Machine-learning estimates, not calculations

Compound, Functional, Remark, Work of separation W_sep [J/m^2]
I4/mmm NbGa3(001) on P-3m1 Rb2PtC2(10-10), ML-estimated r²SCAN+rVV10, this method failed a lab check: work of separation, 0.45
nickel monoboride (111)/titanium monosilicide (210) stack, ML-estimated r²SCAN+rVV10, -, 2.89
niobium diselenide (0001)/aluminum diboride (0001) stack, ML-estimated r²SCAN+rVV10, -, 1.01
I-4 Zr3Te(110) on Im-3m Ta(110), ML-estimated r²SCAN+rVV10, -, 3.95
tantalum disilicide (0001)/trigonal silica (10-10) stack, ML-estimated r²SCAN+rVV10, this method failed a lab check: work of separation, 2.66
PtSn (10-10)/zirconium monosulfide (001) stack, ML-estimated r²SCAN+rVV10, -, 0.75
P63/mmc Co(10-10) on P63/mmc Mg(10-10), ML-estimated r²SCAN+rVV10, -, 2.76
iron (110)/cadmium diarsenide (100) stack, ML-estimated r²SCAN+rVV10, this method failed a lab check: work of separation, 2.08
palladium diantimonide (110)/tin disulfide (0001) stack, ML-estimated r²SCAN+rVV10, this method failed a lab check: work of separation, 0.54
LiPb (11-20)/tantalum carbide (100) stack, ML-estimated r²SCAN+rVV10, -, 1.18
Sb(0001) on Mo2N(001) (anti-anatase structure), ML-estimated r²SCAN+rVV10, "this method has passed no lab check, and failed one on pairs that react", 1.46
calcium telluride (100)/zinc thioaluminate (100) stack, ML-estimated r²SCAN+rVV10, -, 0.3
palladium diarsenide (100)/LaCuO3 (01-12) stack, ML-estimated r²SCAN+rVV10, -, 2.23
cubic lanthanum (110)/YRh2 (110) stack, ML-estimated r²SCAN+rVV10, -, 3.34
I4/mcm Ta2Si(101) on Pm-3n V3Sn(100), ML-estimated r²SCAN+rVV10, -, 4.6
aluminum antimonide (110)/praseodymium nitride (100) stack, ML-estimated r²SCAN+rVV10, -, 0.84
tantalum diboride (10-12)/IrGe4 (10-11) stack, ML-estimated r²SCAN+rVV10, -, 2.65
PrHg (111)/sodium (110) stack, ML-estimated r²SCAN+rVV10, -, 0.88
tantalum nitride (10-10) (P-6m2)/HoRh (110) stack, ML-estimated r²SCAN+rVV10, -, 2.62
platinum (100)/gallium arsenide (100) stack, ML-estimated r²SCAN+rVV10, this method failed a lab check: work of separation, 3.73
germanium nitride (10-10)/VFeSb (110) stack, ML-estimated r²SCAN+rVV10, -, 2.3
aluminum titanate (011)/calcium orthogermanate (100) stack, ML-estimated r²SCAN+rVV10, -, 0.91
scandium digermanide (010)/rhombohedral molybdenum disulfide (0001) stack, ML-estimated r²SCAN+rVV10, this method failed a lab check: work of separation, 1.2
hexagonal carbon (0001)/hafnium (10-11) stack, ML-estimated r²SCAN+rVV10, -, 1.26